- Y₂Zr₂Ti₂In₃ (P2/m, monoclinic): ML-r2SCAN meta-GGA minimum reflectance of the dip 47.7 %
- Ba₃CuZr₂O₈ (P2₁, monoclinic): ML-r2SCAN meta-GGA predicted band gap volume deformation potential 1.65 eV
- Cu₂ZnBr₄ (I-42m, tetragonal): ML-r2SCAN+rVV10 energy distance from the lowest conduction band to the next 2.16 eV
- YZr₂Cu₄Si₄ (Immm, orthorhombic): ML-r2SCAN meta-GGA absorptance averaged over the solar spectrum in the opaque limit 48.9 %
- Ag₄HfS₄ (I-42m, tetragonal): ML-r2SCAN+rVV10 and r2SCAN highest longitudinal piezoelectric coefficient g 121 mV m/N
- Cs₂AgNpI₆ (P1, triclinic), temperature: 300 K: ML-r2SCAN+U anharmonic phonon linewidth as a percentage of phonon frequency (weighted by heat capacity) 7.90
- LiY4Sc6 (R-3): ML-r2SCAN meta-GGA rms electron group velocity at EF 1.49 ×10⁵ m/s
- ZrFeBiSeO₂ (Pmmm, orthorhombic): ML-r2SCAN+rVV10 intensity reflection coefficient at 633 nm 38.2 %
- Ac3Si2Sb5Se10S2 (I4/mmm): ML-r2SCAN+rVV10 absorptance averaged over the solar spectrum in the opaque limit 59.9 %
- Nb8In36SbP3 (P3m1): ML-r2SCAN meta-GGA ⟨ε2^inter⟩ (800–2500 nm) 62.0
- Sr2AlInNi16O20 (Cmcm): ML-r2SCAN meta-GGA imaginary part of the dielectric constant at a wavelength of 633 nm 6.1
- Sr15Y7Cr7RhO45 (I-4m2): ML-r2SCAN meta-GGA transport spin polarization 98 %